## cubic CdS(110)/cubic Cu$_{3}$TaS$_{4}$(110) interface
ML-r²SCAN+rVV10 results
remark: this method failed a lab check
work of separation: 0.7 J/m²

## trigonal Ge$_{2}$Sb$_{2}$Te$_{5}$(0001)/orthorhombic Ca$_{2}$Ga$_{2}$O$_{5}$(010) interface
ML-r²SCAN+rVV10 results
remark: this method failed a lab check
work of separation: 0.4 J/m²

## hexagonal MoTe$_{2}$(0001)/cubic BeSe(110) interface
ML-r²SCAN+rVV10 results
remark: this method failed a lab check
work of separation: 0.2 J/m²

## R-3m KLaTe2(01-12) on P4/nmm CaHI(001)
ML-r²SCAN+rVV10 results
remark: this method failed a lab check
work of separation: 0.2 J/m²

## cubic Ca(111)/hexagonal BaAgSb(10-10) interface
ML-r²SCAN+rVV10 results
remark: this method failed a lab check
work of separation: 1.1 J/m²

## tetragonal Sr$_{4}$P$_{2}$O(001)/cubic GaSb(110) interface
ML-r²SCAN+rVV10 results
remark: this method failed a lab check
work of separation: 0.6 J/m²

## hexagonal Li$_{3}$P(0001)/trigonal GaPO$_{4}$(0001) interface
ML-r²SCAN+rVV10 results
remark: this method failed a lab check
work of separation: 2.4 J/m²

## fcc Cu(111)/tetragonal CuGaTe$_{2}$(103) interface
ML-r²SCAN+rVV10 results
remark: this method failed a lab check
work of separation: 1.6 J/m²

## cubic Cu$_{3}$TaS$_{4}$(110)/body-centered cubic Mo(111) interface
ML-r²SCAN+rVV10 results
remark: this method failed a lab check
work of separation: 2.4 J/m²

## Pm-3m NdZn(111) on C2/m As2Te3(100)
ML-r²SCAN+rVV10 results
remark: this method failed a lab check
work of separation: 2.6 J/m²

## R-3m Cs2O(10-14) on R-3m Ba2NF(10-14)
ML-r²SCAN+rVV10 results
remark: this method failed a lab check
work of separation: 0.7 J/m²

## Fd-3m ZnGa2O4(100) on P3121 BiPO4(0001)
ML-r²SCAN+rVV10 results
remark: this method failed a lab check
work of separation: 2.1 J/m²

## chalcopyrite MgGeAs$_{2}$(110)/trigonal SiO$_{2}$(10-11) interface, lattice match 2
ML-r²SCAN+rVV10 results
remark: this method failed a lab check
work of separation: 1.8 J/m²

## hexagonal Ti$_{2}$InN(0001)/cubic BaTe(100) interface
ML-r²SCAN+rVV10 results
remark: this method failed a lab check
work of separation: 1.3 J/m²

## Pnma PtSi(101) on P42/nmc HfO2(001)
ML-r²SCAN+rVV10 results
remark: this method failed a lab check
work of separation: 1.1 J/m²

## cubic NbN(100)/SnSe(010) (Cmcm) interface
ML-r²SCAN+rVV10 results
remark: this method failed a lab check
work of separation: 0.8 J/m²